A fitted model's guesses for real and hypothetical materials.

Ca3YMn3Al10 (space group P4mm, #99) by ML-DFT (r2SCAN) -> elastic stiffness C66 57.8 GPa
TlInMo2O8 (space group P4/nnc) by ML-DFT (r2SCAN) -> v_m 2.32 km s⁻¹
ZrP2O7 (space group P21/c, #14) by ML-DFT (r2SCAN) -> binding energy of the hole polaron 493 meV
CaMn2 (space group Imma, #74), neutral vacant calcium site, Ca-rich growth conditions by ML-DFT (r2SCAN) -> ΔE_f without atomic relaxation 2.14 eV